Neural-network predictions for materials that may not exist (not simulated directly).

compound, space group, theory, photovoltaic efficiency limit of a 0.5 μm film from direct optical transitions [%]
Rb2Mg2US6, C2/m, ML-r²SCAN+rVV10 shifted to the HSE06 gap, 8.4